About these data: all values are estimated by a machine-learned model of the named method and are neither calculated nor measured. Some random noise has been added.

Next is Fe(110)/Al-ended γ-LiAlO2-type LiAlO2(101) with S at a coverage of 0.71 ML between film and substrate (remark: this method failed a lab check: a work of adhesion's change between two substrates), where estimated r2SCAN+rVV10 puts the interfacial work of separation (both surfaces relaxed, impurity retained by the one that binds it more strongly) at 0.5 J/m².
When the Ca(111)/Ti-ended Ti2AlC(0001) (211 MAX structure) stack with 1.71 ML of F between the layers (remark: this method has passed no lab check, and failed one on pairs that react) is treated with estimated r2SCAN+rVV10, the interfacial work of separation is 1.05 J/m².
Estimated r2SCAN+rVV10 puts the relaxed interfacial work of separation for the interface between Os(0001) and YF3(001) (β-YF3 structure) containing 8.0 atoms/nm² of B (remark: this method failed a lab check: a work of adhesion's change between two substrates) at 0.62 J/m2.
Estimated relaxed separation work (lower of the values for leaving the impurity on the film or on the substrate) for the Au(001)/W2C(101) (ζ-Fe2N structure) junction incorporating B at an areal density of 10.6 nm^-2 (remark: this method has passed no lab check, and failed one on pairs that react) (estimated r2SCAN+rVV10): about 2.1 J/m2.
Estimated r2SCAN+rVV10 predicts the relaxed interfacial work of separation for the Ni(001)/baddeleyite-type ZrO2(-111) interface with S impurities at 2.3e14 cm⁻² (remark: this method failed a lab check: a work of adhesion's change between two substrates) to be 0.9 J/m2.
For Cd(0001) on V-ended cubic perovskite-type SrVO3(001) with 1.2e15 atoms/cm² of Cl between them (remark: this method has passed no lab check, and failed one on pairs that react), we find the estimated r2SCAN+rVV10 impurity-modified work of separation to be 1.0 J/m².
Estimated r2SCAN | the Pd(001)/Sr-ended SrSnO3(010) (orthorhombic perovskite structure) stack with a sheet density of 3.1e14 Mg atoms per cm² between the layers (remark: not checked against measurements) | work of separation | about 1.06 J/m²
For a layer of Au(001) on a substrate of TiN(001) (rock salt structure) with a sheet density of 1.1e15 C atoms per cm² sandwiched between them (remark: not checked against measurements), estimated r2SCAN gives the interfacial work of separation (both surfaces relaxed, impurity retained by the one that binds it more strongly) as about 0.1 J/m2.
As for N-ended ε-TaN-type TaN(11-21) covered first with 1.1e15 atoms/cm² of O and then with Na(110) (remark: this method has passed no lab check, and failed one on pairs that react), the impurity-modified work of separation with estimated r2SCAN+rVV10 comes out at 1.7 J/m2.
Entry for an overlayer of Ti(0001) on VSi-ended A15-type V3Si(001) with 1/4 ML of H at the buried interface (remark: this method has passed no lab check, and failed one on pairs that react): estimated r2SCAN+rVV10 impurity-modified work of separation = 4.3 J/m².
Estimated r2SCAN puts the interfacial work of separation for the Mo(110)/V-ended V3Si(001) (A15 structure) junction incorporating O at a dose of 1.1e15 cm^-2 (remark: not checked against measurements) at 2.0 J/m².
